Estimated by a model fitted to DFT

Compound & Theory & Remark & W_sep [J/m²] \\
\hline
Fd-3m PrMg2(110) on P63/mmc AgCoO2(10-10) & ML-r²SCAN+rVV10 & this method failed a lab check: work of separation & 2.9 \\
Pb(001)–MoN-terminated δ-MoN-structured MoN(11−20) interface & ML-r²SCAN+rVV10 & this method has passed no lab check, and failed one on pairs that react & 1.4 \\
Pm-3m FeNi3(111) on Pm-3m ZrIr3(111) & ML-r²SCAN+rVV10 & - & 4.5 \\
Pnnm Zr2Se(100) covered by Fm-3m TaC(100) & ML-r²SCAN+rVV10 & - & 1.4 \\
R-3m YOF(0001) covered by I4/mmm HfH2(112) & ML-r²SCAN+rVV10 & this method failed a lab check: work of separation & 1.2 \\
Pm-3m CsBr(110) covered by Pnma LaLuO3(001) & ML-r²SCAN+rVV10 & - & 0.7 \\
Pnma Cs2S(100) covered by Fm-3m VN(100) & ML-r²SCAN+rVV10 & this method failed a lab check: work of separation & 0.3 \\
Im-3m Li(100) on P-3m1 Ba5Nb4O15(0001) & ML-r²SCAN+rVV10 & this method failed a lab check: work of separation & 1.5 \\
Pnma YScO3(001) covered by Fm-3m Co2MnSi(110) & ML-r²SCAN+rVV10 & this method failed a lab check: work of separation & 1.7 \\
P21/c TaON(100) covered by Pm-3m TmAu(100) & ML-r²SCAN+rVV10 & this method failed a lab check: work of separation & 2.9 \\
P6/mmm ScB2(0001) covered by P63/mmc Dy(10-10) & ML-r²SCAN+rVV10 & - & 4.3 \\
C2/c SrSiO3(11-1) covered by P4/nmm BiOF(001) & ML-r²SCAN+rVV10 & - & 0.5 \\
Ru(0001)–lithiophosphate-structured Li3PO4(110) interface & ML-r²SCAN+rVV10 & this method failed a lab check: a work of adhesion's change between two substrates & 0.8 \\
Fm-3m PbS(100) covered by P63/mmc Ti3Al(10-10) & ML-r²SCAN+rVV10 & this method failed a lab check: work of separation & 2.7 \\
P63/mmc WS2(0001) covered by P63/mmc Er(10-11) & ML-r²SCAN+rVV10 & this method failed a lab check: work of separation & 1.6 \\
Cmcm InPO4(011) covered by F-43m ZnS(100) & ML-r²SCAN+rVV10 & - & 1.4 \\
Pm-3n Nb3Au(100) covered by Pbcn V2C(110) & ML-r²SCAN+rVV10 & - & 4.7 \\
P4/mbm Ta3B2(100) on Pm-3m VTc(110) & ML-r²SCAN+rVV10 & - & 5.3 \\
Pa-3 PtP2(110) covered by Fm-3m LiI(110) & ML-r²SCAN+rVV10 & - & 0.7 \\
P213 PdGa(111) covered by I4/mcm Ni2B(110) & ML-r²SCAN+rVV10 & - & 4 \\
P21/c MoO2(100) covered by P-3m1 Co2AlSi2(01-11) & ML-r²SCAN+rVV10 & - & 1.7 \\
R-3c InF3(10-14) covered by Cmcm ZrSi(010) & ML-r²SCAN+rVV10 & this method failed a lab check: work of separation & 1.1 \\
Pnma IrSi(010) on P63/mmc Cr2AlC(0001) & ML-r²SCAN+rVV10 & - & 4.5 \\
P-6m2 WN(10-12) covered by Cmce Ga(111) & ML-r²SCAN+rVV10 & - & 3.3 \\
Fm-3m BaF2(111) covered by Cmcm ScGe2(021) & ML-r²SCAN+rVV10 & this method failed a lab check: work of separation & 0.5 \\
F-43m AgI(111)A covered by R-3c Al2O3(0001) & ML-r²SCAN+rVV10 & - & 0.7 \\
Pnma Sr2Ge(100) covered by Pnma Ir2Si(001) & ML-r²SCAN+rVV10 & this method failed a lab check: work of separation & 2.1 \\
Cmmm Ta5B6(010) covered by P6/mmm HfB2(0001) & ML-r²SCAN+rVV10 & - & 6.3 \\
P21/c TlAsS2(001) covered by P21/m ZrTe3(10-1) & ML-r²SCAN+rVV10 & this method failed a lab check: work of separation & 0.3 \\
P63/mmc V2AlC(0001) covered by P4/nmm HfSiS(001) & ML-r²SCAN+rVV10 & - & 2.8 \\
Fm-3m MgSe(100) on Fm-3m SnTe(100) & ML-r²SCAN+rVV10 & - & 0.3 \\
Pm-3m AuZn(110) covered by P63/mcm Hf5Ge3(10-10) & ML-r²SCAN+rVV10 & - & 3.6 \\